In place of calculations or measurements, all entries below give a machine-learned model's estimate of what the named method would yield. Some random noise has been added.

Estimated bulk-to-interface segregation energy for one iron atom in an interstitial position in the interfacial region of ZrNi2Ga/SiGe(001) (remark: an idealized interface) (ML-predicted DFT-r2SCAN): -3.6 eV.
The value we adopt for the ML-predicted DFT-HSE06 incremental binding energy (separate cluster and interstitial minus the combined complex, all neutral) of the defect in diamond-cubic germanium (No. 227) made by adding an extra platinum atom between lattice sites to the vacancy-centred In4V cluster is 1.42 eV.
ML-predicted DFT-r2SCAN interfacial segregation energy for one hafnium atom in an interstitial position at the interface that SiGe(001) forms with IrSi (remark: an idealized interface): -2.6 eV.
Note that the ML-predicted DFT-HSE06 vacancy-dopant cluster binding energy (amount by which the neutral cluster lies below all its isolated neutral parts) for the vacancy-centred BiAlV cluster in Si is 3.3 eV.
Within the ML-predicted DFT-HSE06 approximation, the complex binding energy for neutral pair from neutral constituents (positive means attraction) for a silver–oxygen defect pair (Ag_i–O_i) in germanium takes the value about 0.4 eV.
ML-predicted DFT-HSE06 puts the E_bind (isolated defects minus complex) for neutral defects for the vacancy-hafnium pair (V(Ge)–Hfᵢ) in zinc-blende Si₀.₅Ge₀.₅ (modeled as an ordered alloy) at 2.3 eV.
Entry for interstitial carbon at the Si(001) face beneath a layer of ZrGe (remark: an idealized interface): ML-predicted DFT-r2SCAN interfacial dopant segregation energy = -2.9 eV.
Within ML-predicted DFT-HSE06, the complex binding energy (neutral defects, energy cost of separating the pair) for a nearest-neighbor Au_{i}–P_{Y} pair in cubic yttrium sesquioxide comes to 5.2 eV.
ML-predicted DFT-HSE06 predicts the binding energy of the complex (neutral pair from neutral constituents, positive = bound) for the (Zr_i–Cd_Hf) defect complex in monoclinic HfO2 (P2_1/c) to be 6.8 eV.
ML-predicted DFT-r2SCAN predicts the best-site segregation energy (interface minus semiconductor interior) for a substitutional selenium atom sitting between the ZrMo2 film and the Si(110) surface (remark: an idealized interface) to be -2.37 eV.
We consider a Br-on-N substitution neighboring a Si-on-N substitution in h-BN, for which the ML-predicted DFT-HSE06 complex binding energy (> 0 is attractive) for neutral pair from neutral constituents is 4.09 eV.
Note on Be(0001) on rock salt-structured KBr(110) with 0.57 ML of fluorine trapped beneath the film (remark: not checked against measurements): film-substrate work of separation (including relaxation, with the impurity remaining on the surface where it is more stable) with ML-predicted DFT-r2SCAN is 0.08 J/m^2.
The ML-predicted r2SCAN+rVV10 work of separation after relaxation for Cu(111) in contact with anti-anatase-structured Mo2N(001) across an interface containing 8.3e14 boron atoms per square centimetre (remark: this method has passed no lab check, and failed one on pairs that react) is 3.2 J/m^2.
